Surrogate-model predictions

P6₃/mmc Dy (0001) with a P6₄22 TaSi₂ (101̄0) overlayer by ML-estimated r2SCAN+rVV10 → work of separation 3.4 J/m²
P6₂22 NbGe₂ (101̄0) with a P6₃/mmc V₂AlC (0001) overlayer by ML-estimated r2SCAN+rVV10 → work of separation 3.9 J/m²
interface between Ce (001) and rutile-type GeO₂ (110) by ML-estimated r2SCAN+rVV10 (remark: this method failed a lab check: a work of adhesion's change between two substrates) → work of separation 2.8 J/m²
P2/c MgWO₄ (010) with a Fd3̄m ScNi₂ (100) overlayer by ML-estimated r2SCAN+rVV10 (remark: this method failed a lab check: work of separation) → work of separation 1.7 J/m²
Pnma ZrPtGe (100) with a Pm3̄m Ba₃SnO (110) overlayer by ML-estimated r2SCAN+rVV10 → work of separation 2 J/m²
P3̄m1 Ni₂In₃ (101̄0) with an I4/mcm TiSb₂ (101) overlayer by ML-estimated r2SCAN+rVV10 → work of separation 2 J/m²
R3̄c PrAlO₃ (101̄4) with a Fm3̄m CoSi₂ (110) overlayer by ML-estimated r2SCAN+rVV10 (remark: this method failed a lab check: work of separation) → work of separation 1.5 J/m²
Pnma Co₂Si (001) with a P6/mmm LaCu₂ (0001) overlayer by ML-estimated r2SCAN+rVV10 → work of separation 3.3 J/m²
Im3̄m Fe (100) with a Fd3̄m Ti₂C (110) overlayer by ML-estimated r2SCAN+rVV10 → work of separation 3.9 J/m²
I4̄2d CuPN₂ (110) with an I4/mcm Ta₂Ni (101) overlayer by ML-estimated r2SCAN+rVV10 (remark: this method failed a lab check: work of separation) → work of separation 4.5 J/m²
Fd3̄m ZnGa₂O₄ (110) with a Fd3̄m MgRh₂O₄ (110) overlayer by ML-estimated r2SCAN+rVV10 → work of separation 3 J/m²
Fm-3m TaC(100) on P63/mmc Zr(10-11) by ML-estimated r2SCAN+rVV10 → work of separation 3.7 J/m²
Pnma FeB (210) with a R32 Ni₃S₂ (101̄1) overlayer by ML-estimated r2SCAN+rVV10 → work of separation 2.1 J/m²
Pm3̄m YZn (100) with a Pbcn W₂C (111) overlayer by ML-estimated r2SCAN+rVV10 → work of separation 3.8 J/m²
Pm3̄m MgAu (110) with a R3̄m HgIn (011̄2) overlayer by ML-estimated r2SCAN+rVV10 → work of separation 1.4 J/m²
Pnma MoO₃ (100) with a Fm3̄m DyH₂ (111) overlayer by ML-estimated r2SCAN+rVV10 (remark: this method failed a lab check: work of separation) → work of separation 2.4 J/m²
P6₃/mmc GaSe (0001) with a Fm3̄m NbN (100) overlayer by ML-estimated r2SCAN+rVV10 (remark: this method failed a lab check: work of separation) → work of separation 0.8 J/m²
P42/mnm CoGa3(111) on Pm-3m MgPd(111) by ML-estimated r2SCAN+rVV10 → work of separation 2.9 J/m²
I4₁/a CaWO₄ (001) with a Cmmm Nb₅B₆ (010) overlayer by ML-estimated r2SCAN+rVV10 (remark: this method failed a lab check: work of separation) → work of separation 1.8 J/m²
Pm-3m TiIr3(100) on Cmm2 V2MoO8(010) by ML-estimated r2SCAN+rVV10 (remark: this method failed a lab check: work of separation) → work of separation 3.8 J/m²
P6/mmm YCo₅ (112̄1) with a P3̄m1 Ta₂C (0001) overlayer by ML-estimated r2SCAN+rVV10 → work of separation 4.8 J/m²
P3̄m1 SnSe₂ (0001) with an I4/mmm Ca₄Bi₂O (001) overlayer by ML-estimated r2SCAN+rVV10 → work of separation 0.8 J/m²
Pnma PtSi (101) with a P6/mmm TaB₂ (0001) overlayer by ML-estimated r2SCAN+rVV10 → work of separation 4.3 J/m²
R3c BiAlO₃ (112̄0) with a Fm3̄m Ir (110) overlayer by ML-estimated r2SCAN+rVV10 (remark: this method failed a lab check: work of separation) → work of separation 2.3 J/m²
Pm-3m Ti3AlC(110) on Pm-3m NdZn(110) by ML-estimated r2SCAN+rVV10 → work of separation 3 J/m²
P42/mnm RuO2(100) on Pbam Ru5Si3(100) by ML-estimated r2SCAN+rVV10 → work of separation 2.8 J/m²
Fm3̄m Mg₂Sn (110) with an Im3̄m Li (110) overlayer by ML-estimated r2SCAN+rVV10 (remark: this method failed a lab check: work of separation) → work of separation 1.3 J/m²
R3̄ MgPdF₆ (0001) with a P6/mmm YCu₅ (101̄0) overlayer by ML-estimated r2SCAN+rVV10 (remark: this method failed a lab check: work of separation) → work of separation 6.9 J/m²
Fm-3m HoS(100) on R-3m Bi(0001) by ML-estimated r2SCAN+rVV10 → work of separation 0.8 J/m²
F4̄3m ZnS (110) with a Fd3̄m NdPt₂ (100) overlayer by ML-estimated r2SCAN+rVV10 (remark: this method failed a lab check: work of separation) → work of separation 1.7 J/m²
I4̄2d ZnSnP₂ (100) with a P2₁/c Pd₇Se₂ (001) overlayer by ML-estimated r2SCAN+rVV10 (remark: this method failed a lab check: work of separation) → work of separation 2.3 J/m²
Pbcn Mo₂C (010) with a Fm3̄m LaH₂ (111) overlayer by ML-estimated r2SCAN+rVV10 → work of separation 2.8 J/m²